Estimated by a model fitted to DFT

monoclinic ZrO2 (P21/c), Al_Zr-Ta_Zr pair by estimated HSE06 => binding energy of the 0 complex 0.34 eV
Y3Al5O12 (Ia-3d), +3 state of Cr interstitial, garnet by ML-HSE06 => long-range migration barrier 1.2 eV
TaC (Fm-3m), Zn substituting C and migrating via a C vacancy, rock-salt by ML-predicted r2SCAN => diffusion barrier 4.05 eV
rutile SnO2, nearest-neighbour configuration of the N-on-O substitution and Ag substituting for Sn by estimated HSE06 (remark: shallow levels aren't counted) => energy of the -1/-3 transition above the valence band top 2.34 eV
β-Si3N4 (P63/m), Mg on Si's site next to S on N's site by estimated HSE06 => binding energy (attraction positive) for Mg_Si(0) + S_N(+1) + h⁺ → Mg_Si–S_N(+2) 1.6 eV
W (Im-3m), Ge migration by the vacancy mechanism, bcc, on W's site, paired with a vacancy of W by ML-estimated r2SCAN => migration energy 2.2 eV
Ga2O3 (C2/m), In migration by the interstitial mechanism, β-phase, charge +1 by estimated r2SCAN => diffusion barrier 0.98 eV
4H-SiC, Au in place of one C atom next to a K interstitial by ML-HSE06 => complex binding energy for total charge -1 1.55 eV
YF3 (Pnma), Fe(i) [+1], orthorhombic by surrogate r2SCAN => rate-limiting migration barrier 1.08 eV
θ-Al2O3, N atom occupying an O site beside a Cu atom occupying an Al site by ML-predicted HSE06 => Fermi-level-dependent binding energy at the valence band's top 2.22 eV
diamond, complex of Cl on the C site and Mg in place of one C atom by estimated HSE06 => energy released by the reaction Cl_C(+2) + Mg_C(-1) → Cl_C–Mg_C(+1) 5.82 eV
crystalline InGaZnO4, with Ga and Zn ordered in rows, substitutional Zn on the In site and Ta at a site normally held by In side by side by ML-HSE06 (remark: shallow levels aren't counted) => transition level above valence band (+2/+1) 0.03 eV
CdTe, interstitial N atom in charge state -1, zinc-blende by ML-estimated r2SCAN => kinetic barrier to long-range diffusion 0.93 eV
monoclinic HfO2 (P21/c), first-neighbour pair formed by P on the Hf sublattice and Ni substituting for Hf by estimated HSE06 => Fermi-level-dependent binding energy at the conduction band's bottom -0.81 eV
HfZrO4 (Pc), migration of interstitial gallium, ordered ferroelectric, charge -1 by ML-predicted HSE06 => migration barrier 1.1 eV
rock-salt MgO, Nb atom at an interstitial site in charge state +3 by ML-estimated r2SCAN => migration barrier 2.01 eV
wurtzite AlN, C on Al's site next to interstitial Al by ML-HSE06 (remark: shallow levels aren't counted) => transition level for 0/-2 relative to the VBM 4.69 eV
AlAs (F-43m), Sb in interstitial configuration, q = 0, zinc-blende by estimated r2SCAN => energy barrier for diffusion (excluding formation) 0.85 eV
alpha-GaN, complex of an aluminum atom occupying a gallium site and a K_Ga substitution by surrogate HSE06 (remark: shallow levels aren't counted) => energy of the -1/-2 transition below the conduction band bottom 1.81 eV
bulk 2H-MoS2, V_Mo vacancy beside substitutional Al on the Mo sublattice by ML-predicted HSE06 => binding energy of the pair in charge state 0 1.17 eV
ZnTe (F-43m), F hopping via vacancies, zinc-blende, on Te's site, paired with a vacancy of Te, charge +1 by ML-r2SCAN => rate-limiting migration barrier 1.84 eV
Sc2O3 (Ia-3), La on Sc moving with a neighbouring V_Sc, q = -3, bixbyite by surrogate r2SCAN => migration barrier 2.78 eV
anatase TiO2, Ge_Ti-Te_O pair by estimated HSE06 (remark: shallow levels aren't counted) => E_C − ε(+6/+4) 2.18 eV
hexagonal La2O3, interstitial Pd atoms in charge state +3 by ML-r2SCAN => migration energy 1.7 eV
diamond cubic Si (Fd-3m), Ag_Si-As_Si pair by ML-HSE06 => pair binding energy at total charge +1 0.59 eV
zircon, ZrSiO4, +5 state of Nb in interstitial configuration by estimated HSE06 => diffusion barrier 1.18 eV
fluorite CaF2, vacant Ca site immediately neighbouring Ni at a site normally held by Ca by ML-HSE06 => energy released by the reaction Ni_Ca(-1) + v_Ca(-2) → Ni_Ca–v_Ca(-3) -0.39 eV
GaSb (F-43m), Ti_Ga–V_Ga complex in charge state -2, zinc-blende by ML-r2SCAN => migration barrier 1.78 eV
zinc-blende GaAs, nearest-neighbor pair of a germanium atom occupying a gallium site and arsenic replacing a gallium atom by estimated HSE06 (remark: shallow levels aren't counted) => location of ε(+2/+1) above the valence band edge 0.52 eV
cubic Y2O3 (Ia-3), interstitial K next to interstitial vanadium (V, which isn't a vacancy) by ML-predicted HSE06 hybrid DFT (remark: shallow levels aren't counted) => double acceptor level (2-/-) above E$_{v}$ 5.65 eV
quartz-type GeO2, Te occupying one O site and the V_O defect on neighbouring sites by ML-predicted HSE06 => energy released by the reaction Te_O(+2) + v_O(+2) → Te_O–v_O(+4) -0.41 eV
wurtzite ZnO (P63mc), missing Zn atom next to a Co_i interstitial by estimated HSE06 => binding energy associated with v_Zn(0) + Co_i(+2) → v_Zn–Co_i(+2) 3.22 eV